Estimated by a model fitted to DFT

With ML-r2SCAN+rVV10, we obtain for P-3m1 Ni2In3(01-11) on P4/nmm PbBrF(001) (remark: this method failed a lab check: work of separation) a work of separation (WoS) of 0.34 J/m².
Calculations on β-gallia-structured Al2O3(100) covered by Sc(0001) with ML-r2SCAN+rVV10 (remark: this method failed a lab check: a work of adhesion's change between two substrates) yield an interfacial cleavage energy of 1.42 J/m².
With ML-r2SCAN+rVV10, we obtain for Fd-3m ZrMo2(100) on Fm-3m CdO(100) (remark: this method failed a lab check: work of separation) a work of separation (WoS) of 3.14 J/m².
Calculations on LiRhO2(0001) covered by ThSiO4(100) with ML-r2SCAN+rVV10 yield a work of separation (WoS) of 0.83 J/m².
With ML-r2SCAN+rVV10, we obtain for cubic HfO2(111) covered by Ti2N(110) (remark: this method failed a lab check: work of separation) a work of separation (WoS) of 2.17 J/m².
Calculations on TmAu(110) covered by Ti2AlN(10-10) with ML-r2SCAN+rVV10 yield a work of separation (WoS) of 1.87 J/m².
With ML-r2SCAN+rVV10, we obtain for SrZnO2(100) covered by cubic GaN(111)A a work of separation (WoS) of 1.72 J/m².
Calculations on Cu2ZnSnSe4(100) covered by ZnSiAs2(100) with ML-r2SCAN+rVV10 yield a work of separation (WoS) of 1.51 J/m².
With ML-r2SCAN+rVV10, we obtain for R-3c InF3(01-12) on Pbcn MgNb2O6(100) a work of separation (WoS) of 1.02 J/m².
With ML-r2SCAN+rVV10, we obtain for Cu(111) covered by Nb3Sn(100) a work of separation (WoS) of 3.12 J/m².
With ML-r2SCAN+rVV10, we obtain for CuInSe2(110) covered by LaCu2(10-10) (remark: this method failed a lab check: work of separation) a work of separation (WoS) of 1.87 J/m².
Calculations on NaRhO2(10-14) covered by ScGe(010) with ML-r2SCAN+rVV10 (remark: this method failed a lab check: work of separation) yield a work of separation (WoS) of 2.32 J/m².
With ML-r2SCAN+rVV10, we obtain for Ba2BiSbO6(10-14) covered by LiI(100) a work of separation (WoS) of 0.68 J/m².
Calculations on Ta6S(001) covered by Ti3AlC(110) with ML-r2SCAN+rVV10 yield a work of separation (WoS) of 4.88 J/m².
Calculations on Mn2Au(110) covered by CrB4(001) with ML-r2SCAN+rVV10 yield a work of separation (WoS) of 3.45 J/m².
With ML-r2SCAN+rVV10, we obtain for P63mc Ru7B3(11-20) on P42/mnm IrO2(100) a work of separation (WoS) of 3.8 J/m².
Calculations on CuMnAs(100) covered by PtCoO2(0001) with ML-r2SCAN+rVV10 yield a work of separation (WoS) of 4.82 J/m².
Calculations on Pmmn TaNi3(010) on Pm-3n Nb3Sn(110) with ML-r2SCAN+rVV10 yield a work of separation (WoS) of 5.28 J/m².
Calculations on P63/mmc Ti2AlN(0001) on Pnma PdGe(011) with ML-r2SCAN+rVV10 yield a work of separation (WoS) of 3.47 J/m².
Calculations on Fm-3m MgSe(100) on Pna21 BiInO3(100) with ML-r2SCAN+rVV10 yield a work of separation (WoS) of 0.91 J/m².
Calculations on TiTe2(0001) covered by WC(10-11) with ML-r2SCAN+rVV10 yield a work of separation (WoS) of 1.41 J/m².
Calculations on ZnSiO3(100) covered by VIr3(111) with ML-r2SCAN+rVV10 (remark: this method failed a lab check: work of separation) yield a work of separation (WoS) of 1.75 J/m².
With ML-r2SCAN+rVV10, we obtain for Os(0001) on Ca-ended CaSnO3(010) (orthorhombic perovskite structure) (remark: this method failed a lab check: a work of adhesion's change between two substrates) an interfacial cleavage energy of 1.03 J/m².
With ML-r2SCAN+rVV10, we obtain for HfSiO4(100) covered by Ce(001) (remark: this method failed a lab check: a work of adhesion's change between two substrates) an interfacial cleavage energy of 1.48 J/m².
With ML-r2SCAN+rVV10, we obtain for PtSi(111) covered by Ta(110) (remark: this method has passed no lab check, and failed one on pairs that react) an interfacial cleavage energy of 4 J/m².
Calculations on MoSi2(001) covered by TaSb2(001) with ML-r2SCAN+rVV10 yield a work of separation (WoS) of 3 J/m².
Calculations on AlAs(100) covered by NaLuS2(10-14) with ML-r2SCAN+rVV10 yield a work of separation (WoS) of 1.04 J/m².
Calculations on Fd-3m Gd2Sn2O7(110) on P42/nmc HfO2(100) with ML-r2SCAN+rVV10 yield a work of separation (WoS) of 1.78 J/m².
With ML-r2SCAN+rVV10, we obtain for La2O2S(01-11) covered by orthorhombic CsPbBr3(010) a work of separation (WoS) of 0.64 J/m².
With ML-r2SCAN+rVV10, we obtain for ScVO4(101) covered by TaAs(001) (remark: this method failed a lab check: work of separation) a work of separation (WoS) of 2.15 J/m².
Calculations on B6As(01-12) covered by CsO(011) with ML-r2SCAN+rVV10 yield a work of separation (WoS) of 0.33 J/m².
Calculations on hexagonal GaN(11-20) covered by CsS(011) with ML-r2SCAN+rVV10 yield a work of separation (WoS) of 0.51 J/m².